Estimates for ideal, clean interfaces

- I213 Hg3S2Cl2(100) on F-43m YNiBi(100): estimated r2SCAN+rVV10 work of separation 1.78 J/m²
- P63/mmc Hf2S(0001) on Pm-3m LaMg(100): estimated r2SCAN+rVV10 work of separation 2.79 J/m²
- RbSmS2(10-14)/RbLuS2(10-14) interface: estimated r2SCAN+rVV10 work of separation 1 J/m²
- ScPtSb(110)/Si(100) interface: estimated r2SCAN+rVV10 work of separation 2.15 J/m²
- Er2O2Se(0001)/BaO(100) interface: estimated r2SCAN+rVV10 work of separation 0.62 J/m²
- Pb(001)/FeB-type TiSi(210) interface: estimated r2SCAN+rVV10 (remark: this method has passed no lab check, and failed one on pairs that react) work of separation 1.13 J/m²
- I4/mmm In(101) on F-43m GaP(111)B: estimated r2SCAN+rVV10 (remark: this method failed a lab check: work of separation) work of separation 1.38 J/m²
- P4/mmm Ba2Nb5O9(001) on I41/amd ScVO4(110): estimated r2SCAN+rVV10 (remark: this method failed a lab check: work of separation) work of separation 1.31 J/m²